Ba2Ta2O7 (Fd-3m, no. 227) by ML-PBE0 => ion-clamped dielectric constant 4.42
Sr9Mg3Sb7As (P-3m1, no. 164) by ML-r2SCAN+rVV10 => electron effective mass m* 0.47 m_e
(0001) Ca10In15Cu3Ru2 surface (P3m1, no. 156) by ML-r2SCAN meta-GGA => E_surf 0.75 J/m2
Sr2Zr3O8 (C2/m, no. 12), F_O center by ML-r2SCAN with HSE06 band edges (remark: further charges may be stable) => acceptor level (-/0) above Ev 5.30 eV